# Predictions of a model fitted to DFT for known or invented materials (not simulated directly)

Crystal & Symmetry & Theory & Im(ε) at 633 nm \\
\hline
cubic Sr2HoMoO6 & Fm-3m & ML-r²SCAN & 0 \\
hexagonal Sc3Zr2Cu3 & P63/mcm & ML-r²SCAN & 19 \\
orthorhombic Sr5Ru2Sb5F & Cmcm & ML-r2SCAN+rVV10 & 11 \\
tetragonal La2ScInO & P4/nmm & ML-r²SCAN & 17 \\
orthorhombic CaFeAs & Pnma & ML-r2SCAN+rVV10 & 13 \\
rhombohedral SbAs2N & R3m & ML-r2SCAN+rVV10 & 17 \\
SrPt2AuTa & P4/nmm & ML-r²SCAN & 15 \\
monoclinic RhIrTe4 & P21/c & ML-r²SCAN & 17 \\
CaSn8 & P63/mmc & ML-r²SCAN & 30 \\
orthorhombic Ta2NiC5 & Cmcm & ML-r2SCAN+rVV10 & 19 \\
Ga5Ca & Cmmm & ML-r²SCAN & 29 \\
orthorhombic TaNi2Zn2 & Cmmm & ML-r²SCAN & 20 \\
Hf4NO5 & C2/m & ML-r²SCAN & 9 \\
orthorhombic HoNiAl4 & Cmcm & ML-r²SCAN & 26 \\
TiP & R3m & ML-r²SCAN & 19 \\
monoclinic CrAs2 (chromium diarsenide) & C2/m & ML-r²SCAN & 20 \\
triclinic CaSc2Si2 & P1 & ML-r²SCAN & 16 \\
hexagonal Sr3Ge5 & P-62m & ML-r²SCAN & 13 \\
trigonal W2CuSn & P-3m1 & ML-r²SCAN & 23 \\
orthorhombic Hf4Zn3Mo & Pmm2 & ML-r²SCAN & 16 \\
monoclinic ordered Au2In2.5Ga0.5 & C2/c & ML-r²SCAN & 21 \\
La2MgAl8Rh3 & P21/c & ML-r²SCAN & 20 \\
tetragonal Sr2CaZnB & P4/mmm & ML-r2SCAN+rVV10 & 7 \\
orthorhombic ordered Ba0.5Sr0.5Al2 & Pmm2 & ML-r²SCAN & 25 \\
Ta4NiS2O6 & P-3m1 & ML-r2SCAN+rVV10 & 6 \\
tetragonal Cd5ZnGa & P4/mmm & ML-r²SCAN & 17 \\
Mn3Nb18Ga4Pt4W3 & Immm & ML-r²SCAN & 30 \\
Sr5Mg10Ir8Rh8 & P42/mmc & ML-r²SCAN & 17 \\
rhombohedral ZrTaAlC & R-3m & ML-r²SCAN & 19 \\
Ba2MgSr5 & Cmcm & ML-r²SCAN & 6 \\
ScCo13 & Fm-3c & ML-r²SCAN & 22 \\
ZnCu24Sn4Pd3 & C2/m & ML-r²SCAN & 12 \\